Rough figures, taken from calculations and perturbed at random.

Result for Mg substituting for Ga or In at the In<sub>0.25</sub>Ga<sub>0.75</sub>As/GaAs(001) interface (1.56×10¹⁴ atoms/cm²), approximate r2SCAN level, ΔE<sub>seg</sub> (GaAs bulk → interface): -0.29 eV.
If approximate r2SCAN is used for Si in place of Al or Ga at the interface of Al0.25Ga0.75As on GaAs(001) (1.56×10¹⁴ per cm²), the resulting ΔE<sub>seg</sub> (Al<sub>0.25</sub>Ga<sub>0.75</sub>As bulk → interface) is about -0.03 eV.
For the Si<sub>0.75</sub>Ge<sub>0.25</sub>/Si(001) heterostructure with an interfacial Ge or Si atom replaced by N (1.69×10¹⁴ atoms/cm²) (remark: another sort of site lies lower; the alloy is an ordered stand-in; a nearly equal site gives another shift), we find the approximate HSE06 ΔE<sub>seg</sub> (Si<sub>0.75</sub>Ge<sub>0.25</sub> bulk → interface) to be 0.0 eV.
In the case of C substituting for Ge or Si at the Ge/Si(111) heterointerface (0.65×10¹⁴ atoms/cm²), the segregation energy relative to bulk germanium from approximate r2SCAN is -0.24 eV.
